# Estimates from a network trained on simulations for real and hypothetical materials (not calculations)

compound	symmetry	theory	vibrational Helmholtz energy A_vib at 200 K [meV atom⁻¹]
Na3TaO4	Fmmm	ML-r²SCAN	48